Estimated by a model fitted to DFT

Formula & Case & Method & Remark & Result \\
\hline
ferroelectric orthorhombic HfO2 & Ta on Hf's site next to interstitial Li & ML-estimated HSE06 & shallow levels aren't counted & transition level above valence band (0/-2) 4.99 eV \\
4H-SiC & Pt on Si's site next to Sb on Si's site & ML-predicted HSE06 & - & neutral binding energy 2.11 eV \\
diamond (C) & substitutional Nb on the C site adjacent to Sn at a site normally held by C & surrogate HSE06 & shallow levels aren't counted & transition level for 0/-1 relative to the VBM 3.92 eV \\
low quartz (SiO2) & Y_Si-Li_i complex & ML-estimated HSE06 & - & binding energy with the Fermi level at the conduction band's bottom 0.16 eV \\